Machine-learning estimates, not calculations

Task: estimate the ML-predicted r2SCAN+rVV10 result for P6322 Ni3N(0001) on P4/mmm FePt(101).
Answer: interfacial work of separation 4.4 J/m²

Task: estimate the ML-predicted r2SCAN+rVV10 result for Fm-3m Al (111) deposited on R-3 Mo₃Te₄ (01-12).
Answer: interfacial work of separation 0.7 J/m²

Q: What does ML-predicted r2SCAN+rVV10 give for Pm-3m Ca₃SnO (100) deposited on P4₂/ncm AuI (001)?
A: The interfacial work of separation is 1 J/m².

Q: What does ML-predicted r2SCAN+rVV10 give for P6/mmm YCo₅ (10-10) deposited on Fm-3m TiC (100)?
A: The interfacial work of separation is 3.2 J/m².

Q: What does ML-predicted r2SCAN+rVV10 give for F-43m GaAs (110) deposited on Pm-3m KMgF₃ (110)?
A: The interfacial work of separation is 0.8 J/m².

Q: What does ML-predicted r2SCAN+rVV10 give for P6/mmm LaGa2(10-11) on Cmcm NiB(110)?
A: The interfacial work of separation is 2.9 J/m².

Task: estimate the ML-predicted r2SCAN+rVV10 result for I4/mmm HfH₂ (101) deposited on Pm-3m SrTiO₃ (100) (remark: this method failed a lab check: work of separation).
Answer: interfacial work of separation 1.7 J/m²

Task: estimate the ML-predicted r2SCAN+rVV10 result for Pm-3m ScPd3(100) on R-3m CaCN2(01-12) (remark: this method failed a lab check: work of separation).
Answer: interfacial work of separation 1 J/m²

Task: estimate the ML-predicted r2SCAN+rVV10 result for Im-3m Li (110) deposited on Pm-3m Ba₃SnO (111).
Answer: interfacial work of separation 1.1 J/m²

Task: estimate the ML-predicted r2SCAN+rVV10 result for R-3m PtCoO₂ (11-20) deposited on F-43m SiGe (110) (remark: this method failed a lab check: work of separation).
Answer: interfacial work of separation 2.2 J/m²

Task: estimate the ML-predicted r2SCAN+rVV10 result for Fm-3m Rb₂PtCl₆ (100) deposited on Fm-3m GeTe (110).
Answer: interfacial work of separation 0.2 J/m²

Task: estimate the ML-predicted r2SCAN+rVV10 result for I4/mcm Zr₂Ni (110) deposited on Fd-3m Si (111) (remark: this method failed a lab check: work of separation).
Answer: interfacial work of separation 3.9 J/m²

Q: What does ML-predicted r2SCAN+rVV10 give for Pnma SrZnO₂ (001) deposited on F-43m BP (111)A?
A: The interfacial work of separation is 2.6 J/m².

Task: estimate the ML-predicted r2SCAN+rVV10 result for Pnma SrRuO3(100) on Pnma PrScO3(100) (remark: this method failed a lab check: work of separation).
Answer: interfacial work of separation 3.3 J/m²

Q: What does ML-predicted r2SCAN+rVV10 give for Cmcm CsCuO (110) deposited on P-3m1 Ho₂O₂Se (01-11)?
A: The interfacial work of separation is 0.4 J/m².

Q: What does ML-predicted r2SCAN+rVV10 give for P6₃/mmc Nb₂GaC (0001) deposited on Fm-3m AgBr (111) (remark: this method failed a lab check: work of separation)?
A: The interfacial work of separation is 2.2 J/m².